Q: What does ML-r²SCAN give for amorphous SiO2/HfO2 with a mixed-oxide dipole layer (75% W, 25% Dy) (remark: a learned potential made the glass; this method failed a lab check; the HfO2 is largely crystalline)?
A: The V_t shift is -0.201 V.

Task: estimate the ML-r²SCAN result for amorphous SiO2/HfO2 with a mixed-oxide dipole layer (75% Pr, 25% Sn) (remark: a learned potential made the glass; this method failed a lab check; the HfO2 is largely crystalline).
Answer: V_t shift -0.490 V

Task: estimate the ML-r²SCAN result for amorphous SiO2/HfO2 with a mixed-oxide dipole layer (75% Nd, 25% Ti) (remark: a learned potential made the glass; this method failed a lab check; the HfO2 is largely crystalline).
Answer: V_t shift -0.431 V

Q: What does ML-r²SCAN give for amorphous SiO2/HfO2 with an oxide layer of 75% Nb and 25% Pb (remark: a learned potential made the glass; this method failed a lab check; the HfO2 is largely crystalline)?
A: The V_t shift is -0.364 V.

Task: estimate the ML-r²SCAN result for a-SiO2/a-HfO2 (Ce oxide layer, 3.6×10¹⁴ cations cm⁻²) (remark: a learned potential made the glass; this method failed a lab check; the HfO2 is largely crystalline).
Answer: V_t shift -0.486 V

Q: What does ML-r²SCAN give for a-SiO2/PmO_x/a-HfO2 (remark: a learned potential made the glass; this method failed a lab check; the HfO2 is largely crystalline)?
A: The V_t shift is -0.546 V.

Q: What does ML-r²SCAN give for amorphous SiO2/HfO2 with a mixed-oxide dipole layer (50% Eu, 50% Rb) (remark: a learned potential made the glass; this method failed a lab check; the HfO2 is largely crystalline)?
A: The V_t shift is -1.302 V.

Task: estimate the ML-r²SCAN result for amorphous SiO2/HfO2 with a mixed-oxide dipole layer (75% Pa, 25% B) (remark: a learned potential made the glass; this method failed a lab check; the HfO2 is largely crystalline).
Answer: V_t shift -0.235 V